amorphous Se47As41Si12 was studied in ML-r2SCAN+rVV10 (remark: a learned potential made the glass), where its formation energy equals -0.12 eV/atom. Within ML-r2SCAN+rVV10, a (001)-oriented NdScOS2 surface (P4/nmm) (remark: 4f levels left out) is found to have an ionization energy of 5.97 eV. Ca2PbSn(SO4)6 (R3) was studied in ML-r2SCAN+U, where its bulk modulus equals 37.5 GPa. Within ML-r2SCAN+rVV10 with HSE06 band edges, α-In2Se3 monolayer (tetrahedral In down) on an Au(100) electrode (remark: this method failed a lab check) is found to have an electron barrier of 0.42 eV. Co3Cu on Al2O3 was studied in ML-r2SCAN (remark: a learned potential made the glass; this method failed a lab check), where its effective work function equals 4.29 eV. Within ML-r2SCAN, a neutral Mn vacancy in FeMn2S4 (Fd-3m) (manganese-rich environment) is found to have a formation energy of 3.16 eV. Within ML-r2SCAN, YPt2Ga6 (P6/mmm) is found to have a bulk modulus of 109 GPa. A Se antisite on the Ag site in Ag2AsSe3 (P-1) was studied in ML-r2SCAN with HSE06 band edges (remark: further charges may be stable), where its transition level above valence band (0/-1) equals 0.71 eV. Be4As6N12Se (I-43m) was studied in ML-r2SCAN, where its mean electron effective mass equals 0.49 m_e. Within ML-r2SCAN, a (010)-oriented ordered NiGe0.125Si0.875 surface (P-1) is found to have a surface energy of 1.85 J/m2. Within ML-r2SCAN, Na2ThP2 (P-3m1) is found to have an electronic permittivity of 7.84. Within ML-r2SCAN+rVV10, a (011)-oriented Cs2NaGdP2 surface (Ibam) is found to have an ionization energy of 2.54 eV.